Surrogate-model predictions

According to ML-estimated r2SCAN+rVV10, Mo2N (101) on MgAu (110) has a work of separation (WoS) of 2.91 J m-2.
According to ML-estimated r2SCAN+rVV10, Ti2O (0001) on Al4C3 (0001) (remark: this method failed a lab check: work of separation) has a work of separation (WoS) of 2.26 J m-2.
According to ML-estimated r2SCAN+rVV10, Pnma SrZrO3(010) on I4/mmm Ba2ZrO4(001) has a work of separation (WoS) of 2.67 J m-2.
According to ML-estimated r2SCAN+rVV10, rhombohedral CuAlO2 (01-12) on DyCl3 (010) has a work of separation (WoS) of 0.36 J m-2.
At the ML-estimated r2SCAN+rVV10 level, I-43d Y2C3(100) on Pm-3m TaIr3(100) shows a work of separation (WoS) of 3.37 J m-2.
At the ML-estimated r2SCAN+rVV10 level, hexagonal La (0001) on KHgF3 (110) (remark: this method failed a lab check: work of separation) shows a work of separation (WoS) of 4.66 J m-2.
According to ML-estimated r2SCAN+rVV10, Ir (110) on Zr5Te4 (100) has a work of separation (WoS) of 3.72 J m-2.
At the ML-estimated r2SCAN+rVV10 level, Sm2O2Se (01-11) on In4Se3 (100) shows a work of separation (WoS) of 0.68 J m-2.
At the ML-estimated r2SCAN+rVV10 level, Ti5Si4 (001) on W5Si3 (100) shows a work of separation (WoS) of 3.56 J m-2.
At the ML-estimated r2SCAN+rVV10 level, AgMg (110) on PbF2 (110) (fluorite structure) (remark: this method failed a lab check: a work of adhesion's change between two substrates) shows an interfacial cleavage energy of 0.81 J m-2.
At the ML-estimated r2SCAN+rVV10 level, R-3m B13C2(01-12) on P63/mmc Co(0001) shows a work of separation (WoS) of 4.19 J m-2.
At the ML-estimated r2SCAN+rVV10 level, NaInS2 (10-14) on KO (110) shows a work of separation (WoS) of 0.6 J m-2.
At the ML-estimated r2SCAN+rVV10 level, ZrTe3 (10-1) on SiC2N4 (110) (remark: this method failed a lab check: work of separation) shows a work of separation (WoS) of 0.31 J m-2.
At the ML-estimated r2SCAN+rVV10 level, Fm-3m Pt(110) on P-6m2 TaN(11-20) shows a work of separation (WoS) of 4.78 J m-2.
At the ML-estimated r2SCAN+rVV10 level, R-3m Y2C(10-14) on Fm-3m HfB12(110) shows a work of separation (WoS) of 3.67 J m-2.
According to ML-estimated r2SCAN+rVV10, Cu (111) on LaMg2 (110) has a work of separation (WoS) of 2.45 J m-2.
According to ML-estimated r2SCAN+rVV10, SrGa2Te4 (010) on SnSe2 (0001) has a work of separation (WoS) of 0.34 J m-2.
According to ML-estimated r2SCAN+rVV10, MnPt (001) on TaC (100) has a work of separation (WoS) of 2.97 J m-2.
According to ML-estimated r2SCAN+rVV10, TbN (100) on MgWO4 (110) has a work of separation (WoS) of 1.3 J m-2.
At the ML-estimated r2SCAN+rVV10 level, Co2MnGa (110) on RbF (100) (remark: this method failed a lab check: work of separation) shows a work of separation (WoS) of 0.5 J m-2.
According to ML-estimated r2SCAN+rVV10, Sr (111) on BeAl2O4 (101) (olivine structure) (remark: this method failed a lab check: a work of adhesion's change between two substrates) has an interfacial cleavage energy of 1.36 J m-2.
According to ML-estimated r2SCAN+rVV10, Pd3S (111) on ScAl3 (100) has a work of separation (WoS) of 4.29 J m-2.
According to ML-estimated r2SCAN+rVV10, CaSO4 (100) on BiPO4 (10-10) has a work of separation (WoS) of 0.97 J m-2.
At the ML-estimated r2SCAN+rVV10 level, NiAl (110) on BaHI (001) (remark: this method failed a lab check: work of separation) shows a work of separation (WoS) of 0.26 J m-2.